Estimated by a model fitted to DFT

ML-r2SCAN predicts that Mo migration by the vacancy mechanism in TiN (space group Fm-3m) (rock-salt, on N's site, paired with a vacancy of N) has a kinetic barrier to long-range diffusion of 3.92 eV.
ML-predicted r2SCAN gives migration of interstitial Sb in ZnSe (space group F-43m) (zinc-blende, charge +3) a rate-limiting migration barrier of 1.34 eV.
ML-predicted HSE06 predicts that the 0 state of Pd interstitial in rutile GeO2 has a kinetic barrier to long-range diffusion of 0.37 eV.
ML-estimated r2SCAN gives substitutional Cd on the C sublattice diffusing with a C vacancy in charge state +2 in C (diamond-cubic) a migration barrier of 7.79 eV.
ML-estimated r2SCAN gives the I_C–V_C complex in rock-salt TaC a diffusion barrier of 4.13 eV.
estimated HSE06 predicts that the +5 state of As(i) in LiTaO3 (rhombohedral) has a migration energy of 3.21 eV.
ML-r2SCAN predicts that La atom at an interstitial site in charge state +3 in BAs (space group F-43m) (zinc-blende) has a kinetic barrier to long-range diffusion of 2.28 eV.
surrogate HSE06 predicts that diffusing Ta interstitials in the 0 charge state in Hf0.5Zr0.5O2 in hafnia's polar orthorhombic form, with Hf and Zr in alternate (001) planes has a migration enthalpy of 1.9 eV.